Task: estimate the ML-r2SCAN+rVV10 with HSE06 band edges result for monolayer phosphorene on AuAl2(111) (remark: this method failed a lab check).
Answer: electron Schottky barrier 0.42 eV

Q: What does ML-r²SCAN give for CaZn4FeP4 (space group P3m1)?
A: The estimated bandgap is 0.05 eV.

Q: What does ML-r2SCAN+rVV10 give for CuSnSbSe3 (space group P21/m)?
A: The G is 17.7 GPa.

Q: What does ML-HSE give for the (001) face of AcVO3 (space group No. 74) (from the bulk band edges)?
A: The ionisation energy is 4.40 eV.